Rough figures, taken from calculations and perturbed at random.

We report the approximate dielectric-dependent hybrid + spin-orbit coupling conduction band offset ΔE_c (positive if lower in the first layer) for a β-AlxIn1−xGaO3 (x = 0.5)/β-(AlxIn1−x)2O3 (x = 0.75) heterostructure on a (001) β-Al1.25In0.5Ga0.25O3 substrate as 0.8 eV.
Here the conduction band offset ΔE_c (positive if lower in the first layer) for an In0.625Al0.25Ga0.125As/InP heterostructure on a (001) InP substrate is given by approximate HSE06 + spin-orbit coupling as about -0.01 eV.
Density functional theory with approximate HSE06 + spin-orbit coupling puts the conduction band offset ΔE_c (positive if lower in the first layer) for a Zn0.125Mg0.875S0.875Te0.125/In0.4375Al0.5625As0.1875P0.8125 heterostructure on a (110) Ge substrate (remark: this method failed a lab check: barrier for electrons) at about -0.24 eV.
For In0.3125Ga0.6875As0.4375Sb0.5625/GaAs0.1875Sb0.8125 on InAs(001), we find the approximate HSE06 + spin-orbit coupling conduction band offset ΔE_c (positive if lower in the first layer) to be 0.36 eV.
The approximate HSE06 + spin-orbit coupling prediction for the conduction band offset ΔE_c (positive if lower in the first layer) of an InxGa1−xN (x = 0.125)/GaN heterostructure on a (10−10) GaN substrate is 0.33 eV.
For an InxAl1−xP (x = 0.875)/InxGa1−xAs (x = 0.625) heterostructure on a (001) InP substrate, the conduction band offset ΔE_c (positive if lower in the first layer) expected from approximate HSE06 + spin-orbit coupling is -0.3 eV.
Our approximate HSE06 + spin-orbit coupling estimate of the conduction band offset ΔE_c (positive if lower in the first layer) for a GaAs/AlAs0.0625P0.75Sb0.1875 heterostructure on a (001) GaAs substrate is about -0.22 eV.
We consider a β-AlxIn1−xGaO3 (x = 0.5)/β-Al1.25In0.5Ga0.25O3 heterostructure on a (−201) β-Al0.25In0.25Ga1.5O3 substrate, for which the approximate dielectric-dependent hybrid + spin-orbit coupling conduction band offset ΔE_c (positive if lower in the first layer) is 0.5 eV.
[approximate HSE06 + spin-orbit coupling] The conduction band offset ΔE_c (positive if lower in the first layer) for Zn0.6875Mg0.3125S0.4375Se0.5625/Zn0.5625Cd0.4375S0.8125Te0.1875 on GaAs(001) is about -0.52 eV.
